Estimates, from a fitted model

Columns: ML-estimated bandgap [electron volts]; ML-estimated thermal conductivity [W/m·K]
Ca9TmSb7 | 0.99 1.1
Cs2Mo3Se3O16 | 3.18 1.3
La(ScS2)3 | 1.86 1.9
KFe2Nb3O10 | 1.94 1.9
NdFe2As3S12 | 1.37 1.8
Al2.66Ga0.34Si0.0003N3 | 5.61 26
Ba2ZnAg2(SeO)2 | 1.80 1.2
Si0.89Sn0.11 | 0.88 21
Rb1.56Zn0.98Ti7.02O16 (space group I4/m, no. 87) | 3.11 2.1
Zn3P1.6Sb0.4S8 | 2.77 1.5
Ba3Sb2O7 | 2.16 3.2
ZnHg3(OCl2)2 | 2.79 0.60
K4ScAg15SnS13 | 1.72 0.28
K4B9Se9 (space group P-1, no. 2) | 2.62 2.8
Na2Ca0.15Pt0.85I6O18 | 2.48 1.1
Cs2BaSe2 | 3.59 0.8
CsAsSe6 | 1.74 0.56
TiZn0.24Ni0.76O3 | 2.59 3.0
GaSiTe3 | 1.04 1.1
CaAg2GeSe4 | 1.42 0.48
Na2Ce(NO4)2 | 3.11 1.8
ScAsS3.4O0.6 | 2.27 2.0
Ba0.03Cd0.97Se (space group F-43m, no. 216) | 1.80 4.5
KSbSe3 | 1.62 0.9